Estimated by a model fitted to DFT

3C-SiC, migration of the F_C–V_C pair, singly positive
functional: ML-estimated r2SCAN meta-GGA
migration barrier: 4.58 eV

Cu2O (space group Pn-3m), Pd migration by the interstitial mechanism, cuprite, charge +1
functional: ML-r2SCAN meta-GGA
migration barrier: 0.52 eV

bixbyite Sc2O3, B hopping between interstitial positions, singly positive
functional: surrogate HSE06 hybrid DFT
migration barrier: 1.7 eV

monoclinic ZrO2, Cr hopping between interstitial positions, net charge +6
functional: ML-predicted r2SCAN meta-GGA
migration barrier: 2.15 eV